{"formula": "amorphous Zr0.85W0.15O2.15", "xc": "ML-r²SCAN+rVV10", "remark": "a learned potential made the glass", "Young's modulus [GPa]": 117}
{"formula": "amorphous Ca48Si39Zr13 oxynitride with 34% N", "xc": "ML-r²SCAN+rVV10", "remark": "a learned potential made the glass", "Young's modulus [GPa]": 97}
{"formula": "amorphous B51H28Co21 at 2.448 g/cm³", "xc": "ML-r²SCAN+rVV10", "remark": "a learned potential made the glass", "Young's modulus [GPa]": 289}
{"formula": "amorphous Co0.49Fe0.25Al0.14Ta0.12", "xc": "ML-DFT (r2SCAN)", "remark": "a learned potential made the glass; the modulus is about 15% above a fully relaxed glass's", "Young's modulus [GPa]": 159}
{"formula": "amorphous Sn0.72In0.15W0.13O2.055", "xc": "ML-r²SCAN+rVV10", "remark": "a learned potential made the glass", "Young's modulus [GPa]": 112}
{"formula": "amorphous La0.59B0.19Al0.12Hf0.1O1.55", "xc": "ML-r²SCAN+rVV10", "remark": "a learned potential made the glass", "Young's modulus [GPa]": 84}
{"formula": "amorphous Si0.66Li0.34O1.49", "xc": "ML-r²SCAN+rVV10", "remark": "a learned potential made the glass", "Young's modulus [GPa]": 66}
{"formula": "amorphous Zr38Al25Nb22Y15 oxide", "xc": "ML-r²SCAN+rVV10", "remark": "a learned potential made the glass", "Young's modulus [GPa]": 124}
{"formula": "amorphous W0.54Ti0.34La0.12O2.48", "xc": "ML-r²SCAN+rVV10", "remark": "a learned potential made the glass", "Young's modulus [GPa]": 52.7}
{"formula": "amorphous Fe42Hf30Ba16Al12 oxide", "xc": "ML-r²SCAN+rVV10", "remark": "a learned potential made the glass", "Young's modulus [GPa]": 91}
{"formula": "amorphous Te0.86S0.14", "xc": "ML-r²SCAN+rVV10", "remark": "a learned potential made the glass", "Young's modulus [GPa]": 18.7}
{"formula": "amorphous TiAlYHfOxNy (Ti:Al:Y:Hf = 59:24:10:7, O:N = 84:16)", "xc": "ML-r²SCAN+rVV10", "remark": "a learned potential made the glass", "Young's modulus [GPa]": 145}
{"formula": "amorphous P0.63Zn0.37O1.945", "xc": "ML-r²SCAN+rVV10", "remark": "a learned potential made the glass", "Young's modulus [GPa]": 54}
{"formula": "amorphous Ge67Si16S17", "xc": "ML-r²SCAN+rVV10", "remark": "a learned potential made the glass", "Young's modulus [GPa]": 79}
{"formula": "amorphous C-H-B (42 at.% H and 14 at.% B, balance C, 2.536 g/cm3)", "xc": "ML-r²SCAN+rVV10", "remark": "a learned potential made the glass", "Young's modulus [GPa]": 411}
{"formula": "amorphous Ni0.69W0.25Ti0.06", "xc": "ML-DFT (r2SCAN)", "remark": "a learned potential made the glass; the modulus is about 15% above a fully relaxed glass's", "Young's modulus [GPa]": 159}